README: all listed values are machine-learned estimates of what the stated method would give and should not be cited as calculations or measurements. Some random noise has been added.

With surrogate hybrid DFT (HSE06), the binding energy (positive if they attract) (between neutral defects) for the Au_Ge-Scᵢ complex in zinc-blende SiGe (F-43m, ordered alloy structure) is 1.9 eV.
For a system consisting of a Bi–Pd defect pair (Bi$_{Si}$–Pd$_{Si}$) in zinc-blende Si$_{0.5}$Ge$_{0.5}$ (alloy with ordered site occupancy), the surrogate hybrid DFT (HSE06) binding energy of the complex (neutral defects, positive means attraction) is 1.2 eV.
Surrogate hybrid DFT (HSE06) | interstitial Co bound to the Al3V cluster in diamond-cubic Ge (remark: all defects neutral) | incremental interstitial binding energy | 2.6 eV
Result for a vacancy whose nearest neighbours include two N and one Be in diamond cubic Si, surrogate hybrid DFT (HSE06) level, total binding energy (neutral cluster relative to all its separate neutral parts, positive if bound): 6.1 eV.
Q: What is the surrogate hybrid DFT (HSE06) association energy (neutral defects, positive if bound) for Bi on Si's site next to interstitial Li in zinc-blende SiGe (F-43m, an ordered alloy)? A: 0.19 eV.
Turning to the complex formed when an interstitial Al atom joins a complex of one vacancy and one Te on adjoining lattice sites in diamond-cubic Ge (Fd-3m) (remark: all defects neutral), the surrogate hybrid DFT (HSE06) interstitial-to-cluster binding energy amounts to 4.60 eV.
Modelling substitutional scandium paired with substitutional vanadium in diamond cubic Si with surrogate hybrid DFT (HSE06), one finds that the association energy (neutral defects, positive = bound) is about 3.01 eV.
Q: What is the surrogate hybrid DFT (HSE06) complex binding energy for neutral pair from neutral constituents (positive if bound) for the complex formed by a vanadium interstitial defect and a vanadium interstitial defect in germanium? A: 1.8 eV.
Entry for B_Si–La_Ge in zinc-blende SiGe (compositionally ordered alloy): surrogate hybrid DFT (HSE06) binding energy (positive if they attract) (between neutral defects) = about 0.9 eV.
At the surrogate hybrid DFT (HSE06) level, the binding energy (positive if they attract) (between neutral defects) for substitutional Sc complexed with substitutional O in Si-I is about 3.7 eV.
Based on surrogate hybrid DFT (HSE06), the binding energy (neutral defects, isolated defects minus complex) for the (V$_{\mathrm{Si}}$ + Na$_{\mathrm{i}}$) complex in silicon is estimated at 2.5 eV.
The predicted binding energy (positive if they attract) (between neutral defects) for a S-on-Si substitution paired with an interstitial N atom in zinc-blende Si0.5Ge0.5 (compositionally ordered alloy), using surrogate hybrid DFT (HSE06), is about 1.7 eV.
With surrogate hybrid DFT (HSE06), the interstitial trapping energy (energy before capture minus energy after, neutral charge states throughout) for diamond cubic Si (Fd-3m) containing the Na_i defect attached to a vacant site bordered by three Mg in substitutional positions is about 1.8 eV.
The surrogate hybrid DFT (HSE06) functional places the binding energy of the complex (energy cost of separating the pair) for neutral pair from neutral constituents for O on Si's site next to interstitial C in zinc-blende SiGe (F-43m, an ordered alloy) at 2.9 eV.
Density functional theory with surrogate hybrid DFT (HSE06) puts the total binding energy for a cluster of two Bi and two Be substituted next to a vacancy in Si-I (remark: all defects neutral) at 7.1 eV.
Surrogate hybrid DFT (HSE06) predicts the total binding energy (energy released on assembling the neutral cluster from isolated neutral defects) for a vacancy decorated with one In and three C on adjacent substitutional sites in diamond-cubic germanium to be about 1.1 eV.
Surrogate hybrid DFT (HSE06) predicts the pairing energy (energy cost of separating the pair) for neutral defects for Co on Ge's site next to Nb on Ge's site in diamond-cubic Ge (Fd-3m) to be 2.2 eV.
